Surrogate-model predictions

{"formula": "monoclinic Li3TaO4(001) deposited on tetragonal AgAlSe2(101)", "xc": "estimated r²SCAN+rVV10", "work of separation (WoS) [J/m²]": 0.9}
{"formula": "cubic Na2Se(110) deposited on monoclinic BiSe2(100)", "xc": "estimated r²SCAN+rVV10", "work of separation (WoS) [J/m²]": 0.63}
{"formula": "Pd(001)/TiSi-terminated Ti5Si3(10−11) stack", "xc": "estimated r²SCAN+rVV10", "remark": "this method has passed no lab check, and failed one on pairs that react", "interfacial cleavage energy [J/m²]": 4.59}
{"formula": "P21/m ZrS3(001) on Pbca HfO2(010)", "xc": "estimated r²SCAN+rVV10", "work of separation (WoS) [J/m²]": 0.29}
{"formula": "tetragonal Cu2S(100) deposited on cubic SrF2(110)", "xc": "estimated r²SCAN+rVV10", "work of separation (WoS) [J/m²]": 0.37}
{"formula": "hexagonal PtSn(10-10) deposited on tetragonal Sn(110)", "xc": "estimated r²SCAN+rVV10", "work of separation (WoS) [J/m²]": 1.48}
{"formula": "hexagonal Sc2O2S(0001) deposited on orthorhombic BaI2(001)", "xc": "estimated r²SCAN+rVV10", "work of separation (WoS) [J/m²]": 0.28}
{"formula": "rhombohedral Sb(01-15) deposited on hexagonal CaAgP(10-10)", "xc": "estimated r²SCAN+rVV10", "remark": "this method failed a lab check: work of separation", "work of separation (WoS) [J/m²]": 1.1}
{"formula": "P63/mmc CuS(0001) on Pm-3m LaSn3(100)", "xc": "estimated r²SCAN+rVV10", "work of separation (WoS) [J/m²]": 2.01}
{"formula": "orthorhombic FeAl6(111) deposited on tetragonal Ti4O5(101)", "xc": "estimated r²SCAN+rVV10", "work of separation (WoS) [J/m²]": 2.9}
{"formula": "rhombohedral GaF3(01-12) deposited on cubic ScN(100)", "xc": "estimated r²SCAN+rVV10", "work of separation (WoS) [J/m²]": 0.9}
{"formula": "cubic Ir(111) deposited on tetragonal K2PdCl4(100)", "xc": "estimated r²SCAN+rVV10", "remark": "this method failed a lab check: work of separation", "work of separation (WoS) [J/m²]": 0.36}
{"formula": "cubic SrMg(110) deposited on cubic ScS(100)", "xc": "estimated r²SCAN+rVV10", "work of separation (WoS) [J/m²]": 0.84}
{"formula": "perovskite Ti3AlC(110) deposited on bcc W(110)", "xc": "estimated r²SCAN+rVV10", "work of separation (WoS) [J/m²]": 4.57}
{"formula": "Ni(001)/brookite-type TiO2(001) stack", "xc": "estimated r²SCAN+rVV10", "remark": "this method failed a lab check: a work of adhesion's change between two substrates", "interfacial cleavage energy [J/m²]": 1.84}
{"formula": "fcc Pt(100) deposited on orthorhombic TaVO5(100)", "xc": "estimated r²SCAN+rVV10", "remark": "this method failed a lab check: work of separation", "work of separation (WoS) [J/m²]": 0.57}